# ML estimates for materials that may not exist (not first-principles results)

When rhombohedral Ag1 Ba1 Ga1 Rh1 (R3m, #160) is calculated with ML-r2SCAN, the spectral reflectance R(λ) at 550 nm is 52.1 %. When monoclinic Fe2 Ge6 Nb15 Zr6 (P2_1/c, #14) is calculated with ML-r2SCAN, the second-order elastic constant C13 is 101 GPa. We ran ML-r2SCAN+U on ScGeN3 (P1) and found that its vibrational zero-point energy is 84 meV/atom. We ran ML-r2SCAN+rVV10 on orthorhombic In1 P2 Rb3 (Ibam, #72) and found that its density-of-states mass md* for holes is 2.90 m0. When cubic Ga1 Ni2 Si1 (Fm-3m, #225) is calculated with ML-r2SCAN, the real part ε1 of the complex permittivity for 633 nm light is 3.8. When In0.125Ga0.875Sb/Hg0.25Zn0.75S0.625Se0.375 on GaAs(001) is calculated with ML-HSE06 + SOC, the estimated Eg(In0.125Ga0.875Sb) is 0.384 eV. When tetragonal Cs3 F7 Mn1 (P4/mbm, #127) is calculated with ML-r2SCAN+U, the Debye temperature θD from the average phonon frequency is 429 K. When Va_O^{×} in triclinic zinc metavanadate (P-1, #2) (O-rich) is calculated with ML-r2SCAN, the ΔM_tot is 1.95 μB. When monoclinic Li2 Pd1 Se3(201) surface (C2/m, #12) is calculated with ML-r2SCAN+rVV10, the estimated surface band gap is 0.34 eV. We ran ML-r2SCAN on monoclinic Cu1 Pt1 Si2 Sr2 (C2/m, #12) and found that its density of states at the Fermi energy is 0.437 per eV per atom. We ran ML-r2SCAN+rVV10 on orthorhombic Li1 Nb1 O7 Se2 (Cmcm, #63) and found that its density-of-states mass md* for holes is 5.5 m0. When BaIr3Ge7 (R-3c) is calculated with ML-r2SCAN, the interband imaginary permittivity ε″ at 1.25 eV is 17.8.